At the ML-r2SCAN+rVV10 level, amorphous In92Zn4Ga4 oxide (remark: a learned potential made the glass) shows a ρ of 6.81 g/cm³.

At the ML-r2SCAN with HSE06 band edges level, the Ta2Co/Ge(111) interface (remark: this method failed a lab check) shows an n-type barrier height of 0.59 eV.

According to ML-r2SCAN meta-GGA, the (10-10) surface of Ni3GaSi (P321) has an E_vac − EF of 4.77 eV.

At the ML-r2SCAN+rVV10 level, C7H6N4S (P31m) shows an electron effective mass of 4.3 m_0.

According to ML-r2SCAN meta-GGA, a largely disordered CuTa electrode on amorphous SiO2 (remark: a learned potential made the glass) has an unrelaxed work of adhesion of 2.18 J/m².

According to ML-r2SCAN+rVV10 with HSE06 band edges, V_F in monoclinic SF6 (remark: further charges may be stable) has a trap level Et − Ev (1+/0) of 3.40 eV.

At the ML-r2SCAN meta-GGA level, Tl4ZrO4 (P222) shows a r2SCAN-calculated ε_inf of 6.01.

At the ML-r2SCAN meta-GGA level, a single Mg ↔ Si site swap in Ra2MgSi2O7 (P-421m) (charge: 0) shows an energy required to interchange two atoms on nearby lattice sites of 2.81 eV.